Learned estimates of DFT results for materials that may not exist (not calculations)

ML-r2SCAN+U+rVV10 gives NiCeV2O8 (space group P2) an estimated energy band gap of 1.5 eV.

ML-DFT (r2SCAN) predicts that Ir2BN (space group #187) has an estimated energy band gap of 0.0 eV.

ML-r2SCAN+U predicts that Al2GaMo3W6O24 (space group #11) has an estimated energy band gap of 1.4 eV.

ML-r2SCAN+rVV10 gives NiCrSe4 (nickel chromium selenide) (space group #12) an estimated energy band gap of 0.0 eV.

ML-DFT (r2SCAN) predicts that the Mn-Ag-Zn compound MnAgZn2 (space group #123) has an estimated energy band gap of 0.0 eV.

ML-r2SCAN+U predicts that NiZrSnO6 (nickel zirconium tin oxide) (space group #182) has an estimated energy band gap of 1.3 eV.

ML-DFT (r2SCAN) gives YTi5Ge5 (yttrium titanium germanide) (space group #136) an estimated energy band gap of 0.0 eV.

ML-r2SCANh gives Li3TiTe4 (lithium titanium telluride) (space group #2) an estimated energy band gap of 0.8 eV.

ML-r2SCAN+rVV10 gives Sr14Ca15AgSbP21 (space group #44) an estimated energy band gap of 0.2 eV.

ML-DFT (r2SCAN) gives Nd2Y3Al3Cu8Ge2C3 (space group Cmcm) (remark: 4f levels left out) an estimated energy band gap of 0.0 eV.

ML-TASK gives Be3NiGe2 (beryllium nickel germanide) (space group #51) an estimated energy band gap of 0.0 eV.

ML-DFT (r2SCAN) predicts that PdAlCrO6 (palladium aluminum chromium oxide) (space group #102) has an estimated energy band gap of 0.0 eV.

ML-DFT (r2SCAN) predicts that the Sr-Au-Ga compound Sr5AuGa2 (space group #55) has an estimated energy band gap of 0.0 eV.

ML-DFT (r2SCAN) gives the Y-Mg-Au-Ga compound Y2MgAu4Ga (space group #12) an estimated energy band gap of 0.0 eV.

ML-DFT (r2SCAN) predicts that GaPu4N3 (space group P63/mmc) has an estimated energy band gap of 0.0 eV.

ML-r2SCAN+rVV10 predicts that MgGeSbBr (space group R-3m) has an estimated energy band gap of 0.4 eV.

ML-DFT (r2SCAN) predicts that Zn2Zr2Cu2O (zinc zirconium copper oxide) (space group #139) has an estimated energy band gap of 0.0 eV.

ML-DFT (r2SCAN) predicts that BaCuIrZn (space group F-43m) has an estimated energy band gap of 0.0 eV.

ML-r2SCAN+rVV10 gives HfBeNiTe2S2 (space group #166) an estimated energy band gap of 0.0 eV.

ML-r2SCAN+U predicts that Ba2ZnFeO4 (space group Pmmm) has an estimated energy band gap of 1.3 eV.

ML-r2SCAN+U gives Ba2LaPuO6 (barium lanthanum plutonium oxide) (space group #14) an estimated energy band gap of 2.0 eV.

ML-DFT (r2SCAN) predicts that Al47PbSi16 (aluminum lead silicide) (space group #139) has an estimated energy band gap of 0.0 eV.

ML-DFT (r2SCAN) predicts that LuScTi3Mn3Se12 (space group #164) has an estimated energy band gap of 0.0 eV.

ML-DFT (r2SCAN) gives Y4TaN5 (yttrium tantalum nitride) (space group #87) an estimated energy band gap of 0.0 eV.